Learned estimates of DFT results for possibly hypothetical materials (not calculations)

ML-r2SCANh predicts that NbO₄Ru [Pna2₁] has an electronic dielectric constant of 9.5.